Compound	Space group	System	Theory	Remark	Result
PdSn on c-BN(110)	-	-	ML-r²SCAN with HSE06 band edges	this method failed a lab check	φBp 3.40 eV
rhombohedral NaNbF₆	No. 148	(10-14)-oriented surface	ML-r2SCAN meta-GGA	-	position of filled surface states above the valence band edge 0.378 eV
orthorhombic La₅Sn₂Si₂	No. 64	-	ML-r2SCAN meta-GGA	-	best-axis ρλ 64.4 ×10⁻¹⁶ Ω m²
tetragonal Sm₁₆Zn₇SnP₃₂	No. 121	-	ML-r²SCAN+rVV10	-	D_calc 5.76 g cm⁻³
monoclinic Ba₂W₃O₁₀	No. 12	(001)-oriented surface, from the bulk band edges	ML-r²SCAN+U	-	electron affinity 3.60 eV
tetragonal AgIn₃P₂Se₂	No. 115	-	ML-r²SCAN+rVV10 and r²SCAN	-	maximum effective transverse piezoelectric stress constant of a clamped thin film 0.175 C/m²
tetragonal HfCo₂Ni	No. 123	-	ML-r2SCAN meta-GGA	-	best-axis ρλ 12.8 ×10⁻¹⁶ Ω m²
tetragonal GaNbO₄	No. 82	-	ML-r2SCAN meta-GGA	-	spacing of the two lowest CBs 0.83 eV
Ti4Fe2Sn5	P2/m	-	ML-r2SCAN meta-GGA	-	total magnetic moment per atom 0.002 μB/atom
tetragonal Mg₈ZnHg₇S₁₄O₂	No. 115	-	ML-r2SCAN meta-GGA	-	dimensionless Fröhlich coupling strength for electrons 0.94
CsAs3O8	C2/m	-	ML-r2SCAN meta-GGA	-	largest ωLO among the polar modes 965 cm⁻¹
Ca2OTe	Cmc21	-	ML-r2SCAN meta-GGA	-	mean phonon frequency 206 cm⁻¹
monoclinic LiInSe₂O₈	No. 15	-	ML-r2SCAN meta-GGA	-	average LO phonon energy 52.3 meV
rhombohedral Sc₃In₂	No. 166	-	ML-r2SCAN meta-GGA	-	best-axis ρλ 16.5 ×10⁻¹⁶ Ω m²
monoclinic Li₂CdBr₄	No. 12	-	ML-r²SCAN+rVV10	-	Young's modulus E 26.0 GPa
fluorite-structured NiSi₂ (111)–Ir (001) interface	-	-	ML-r²SCAN+rVV10	this method failed a lab check	wetting angle 68 °